- AlScSiO5 [C2/c]: ML-DFT (r2SCAN) average electron effective mass 2.76 m_0
- InxGa1−xAs (x = 0.3125)–GaP heterointerface grown on Ge(110): ML-HSE06 with spin–orbit coupling (remark: this method failed a lab check) valence band lineup (In0.3125Ga0.6875As measured from GaP) 0.51 eV
- Sn2Ti3O8 [R-3m]: ML-hybrid DFT (HSE06) electronic dielectric constant 5.08
- Li5AsO5 [C2/m]: ML-hybrid DFT (HSE06) estimated electronic band gap 4.73 eV
- SrY2O4 [Cmcm], interstitial O: ML-r²SCAN with HSE06 band edges (remark: further charges may be stable) donor level (+/0) above Ev 0.74 eV
- Yb [P63/mmc], silver dissolved at low concentration: ML-DFT (r2SCAN) solution energy relative to the elemental solute -0.08 eV
- Hg2Cu2CdTa2Se7 [P1], temperature: 300: ML-r²SCAN+rVV10 isotopically pure average lattice thermal conductivity at room temperature (r2SCAN, BTE) 0.55 W m-1 K-1
- Pd3Ba3Te [C2/m]: ML-DFT (r2SCAN) formation energy -0.91 eV per atom
- Pnma TiSi(110) on R-3m GeSb2Te4(0001): ML-r²SCAN+rVV10 with HSE06 band edges (remark: this method failed a lab check) Schottky barrier to the conduction band -0.06 eV
- Ti2Ga on β-Ga2O3(001): ML-DFT (r2SCAN) specific interfacial energy -1.09 J/m2
- Nb3SI3F4 [P3m1]: ML-DFT (r2SCAN) electronic part of the relative permittivity at the r²SCAN level 5.78
- Zn2SnO4(001) [spinel (100)] on top of AlInP2(001) [zincblende (100)]: ML-r²SCAN+rVV10 with HSE06 band edges valence band lineup (Zn2SnO4 measured from AlInP2) -1.78 eV
- amorphous tantalum-tungsten-silicon-nitrogen (22 at.% Ta, 13 at.% W, 49 at.% Si and 16 at.% N): ML-DFT (r2SCAN) (remark: a learned potential made the glass; the modulus is about 15% above a fully relaxed glass's) elastic modulus 177 GPa
- TiPdO2 [Pmma], O diffusion via vacancies, path: the easiest: ML-r²SCAN+U on a learned potential's paths Em 1.52 eV
- WY2O6 [P212121], H_i: ML-hybrid DFT (HSE06) (remark: further charges may be stable) acceptor level (0/−) above Ev 4.56 eV
- Ba6Sb2AsI3 [C2/m]: ML-hybrid DFT (HSE06) estimated electronic band gap 1.56 eV
- Ga3Zn4PdCa2 [P-4m2]: ML-DFT (r2SCAN) estimated electronic band gap 0.00 eV
- Ba(110)/B-ended VB2(0001) (aluminium diboride structure): ML-r²SCAN+rVV10 (remark: this method failed a lab check) separation work 2.83 J/m2
- Ga2GeNbO3N3(001) [P21]: ML-DFT (r2SCAN) E_vac − E_VBM 6.86 eV
- Y3Rh2Pd [P4/mmm]: ML-DFT (r2SCAN) plasma energy 4.84 eV
- MgAl2O4(111)/trigonal SiO2(10-10) interface: ML-r²SCAN+rVV10 (remark: this method failed a lab check) ideal work of separation (W_sep) 3.52 J/m2
- amorphous As47Al45Sc8 oxide: an ML model of a learned potential specific mass 3.37 g cm⁻³
- TlScI4 [P2/m]: ML-r²SCAN+rVV10 estimated electronic band gap 1.59 eV
- TiSi2(010) [Cmcm]/MgS2(110) [Pa-3] interface: ML-r²SCAN+rVV10 (remark: this method failed a lab check) ideal work of separation (W_sep) 2.06 J/m2